# Neural-network predictions for possibly hypothetical materials (not first-principles results)

Calculations on the (11-21) surface of K3Ag6BCl12 (P-3) with ML-r2SCAN+rVV10 yield a surface energy of 0.29 J/m2.
Calculations on a substitutional P impurity at the As site in BaGe$_{2}$As$_{2}$ (P4$_{2}$mc) (Δμ at the growth limit of lowest defect ΔH$_{f}$) with ML-r2SCAN+rVV10 with HSE06 band edges (remark: further charges may be stable) yield a formation energy with Fermi level in mid gap of 0.05 eV.
With ML-r2SCAN+rVV10, we obtain for amorphous Fe42Nb34Ta15Ge9 oxide (remark: a learned potential made the glass) a Young's modulus of 79 GPa.
Calculations on RaCeN2 (P63/mmc) with ML-DFT (r2SCAN) yield an electronic permittivity of 9.8.
Calculations on ErW$_{2}$BiO$_{9}$ (C2/c) with ML-DFT (r2SCAN) yield a mean electron effective mass of 2.53 m_e.
Calculations on a (103)-oriented surface of Ti$_{2}$TaS$_{5}$N (I4$_{1}$md) with ML-DFT (r2SCAN) yield a surface energy of 0.38 J/m2.
Calculations on Ca$_{3}$Sm$_{2}$PuTi$_{6}$Au$_{12}$ (P4/mmm) with ML-DFT (r2SCAN) yield a shear modulus of 31.4 GPa.
Calculations on amorphous B-Ta (45 at.% Ta, balance B) with ML-DFT (r2SCAN) (remark: a learned potential made the glass; the modulus is about 15% above a fully relaxed glass's) yield a Young's modulus of 299 GPa.